# Properties predicted by machine learning for known or invented materials (not simulated directly)

[ML-r2SCAN] Pt2Hf3Sr4Ba6O5 in P2: electrical resistivity at 300 K = 80 μΩ cm
[ML-r2SCAN] K3Au2 in C2/c: electrical resistivity at 300 K = 58 μΩ cm
[ML-r2SCAN] Hf2CN in P4/mmm: electrical resistivity at 300 K = 12.3 μΩ cm
[ML-r2SCAN] KAg3Ba2 in P6/mmm: electrical resistivity at 300 K = 34.8 μΩ cm
[ML-r2SCAN] TaTiCAs in Fmmm: electrical resistivity at 300 K = 23.9 μΩ cm
[ML-r2SCAN] TiNb2ScC2 (titanium niobium scandium carbide) in P-4m2: electrical resistivity at 300 K = 30.2 μΩ cm
[ML-r2SCAN] BaPd4Ga8 in I4/mmm: electrical resistivity at 300 K = 28.1 μΩ cm
[ML-PBEsol + SOC] W3Cu in P2/m: electrical resistivity at 300 K = 13.2 μΩ cm
[ML-PBEsol] NaCa2Ga2N2F in I4/mmm: electrical resistivity at 300 K = 16.2 μΩ cm
[ML-r2SCAN] FeNi3B2 (iron nickel boride) in P6222: electrical resistivity at 300 K = 32.4 μΩ cm
[ML-r2SCAN] intermetallic Sr2LaZn12Au24 in I4/mmm: electrical resistivity at 300 K = 22.7 μΩ cm
[ML-r2SCAN] intermetallic CdZn in P4/mmm: electrical resistivity at 300 K = 6.4 μΩ cm
[ML-r2SCAN] Lu3HgO2 (lutetium mercury oxide) in Immm: electrical resistivity at 300 K = 32.0 μΩ cm
[ML-r2SCAN] Li2Ni5P (lithium nickel phosphide) in Pbam: electrical resistivity at 300 K = 26.9 μΩ cm
[ML-r2SCAN] Al2Y5N3 (aluminum yttrium nitride) in R-3m: electrical resistivity at 300 K = 57 μΩ cm
[ML-r2SCAN] intermetallic LaYCu3 in Cmcm: electrical resistivity at 300 K = 51 μΩ cm
[ML-PBEsol] YFe2GeC in Cmcm: electrical resistivity at 300 K = 58 μΩ cm
[ML-r2SCAN] intermetallic YPt5Ag2 in I4/mmm: electrical resistivity at 300 K = 17.0 μΩ cm
[ML-r2SCAN] intermetallic Ca2Ho3In10Sn4 in P6/mmm: electrical resistivity at 300 K = 42.5 μΩ cm
[ML-r2SCAN] intermetallic CaMg2Ag3 in P4/mmm: electrical resistivity at 300 K = 7.8 μΩ cm
[ML-PBEsol] AuPtAg2Mn2MgLi5 in R-3m: electrical resistivity at 300 K = 16.1 μΩ cm
[ML-r2SCAN] Ca2CoC4 (calcium cobalt carbide) in Ibam: electrical resistivity at 300 K = 67 μΩ cm
[ML-PBEsol] intermetallic Ti2Mg in Fmmm: electrical resistivity at 300 K = 61 μΩ cm
[ML-r2SCAN] SnSb3 (tin antimonide) in I4/mmm: electrical resistivity at 300 K = 14.2 μΩ cm
[ML-r2SCAN] Zr2InC (zirconium indium carbide) in P63/mmc: electrical resistivity at 300 K = 14.7 μΩ cm
[ML-PBEsol + SOC] Bi5Sn2Y5Rb6Sb4 in Cm: electrical resistivity at 300 K = 84 μΩ cm
[ML-r2SCAN] InIrS2 (indium iridium sulfide) in P-6m2: electrical resistivity at 300 K = 44.3 μΩ cm
[ML-r2SCAN] intermetallic Al19V8Cd3 in P1: electrical resistivity at 300 K = 83 μΩ cm
[ML-r2SCAN] YPt2N2 (yttrium platinum nitride) in I4/mmm: electrical resistivity at 300 K = 37.2 μΩ cm
[ML-r2SCAN] Rb2Rh3Se6 in C2/m: electrical resistivity at 300 K = 256 μΩ cm
[ML-PBEsol + SOC] MnGe2Te4 in R-3m: electrical resistivity at 300 K = 86 μΩ cm
[ML-r2SCAN] intermetallic Ho4Ir7In6 in Im-3m: electrical resistivity at 300 K = 59 μΩ cm